## Ti2YAl3 (space group Imma)
ML-r²SCAN results
imaginary dielectric function ε_2 (interband only) at 0.5 eV: 49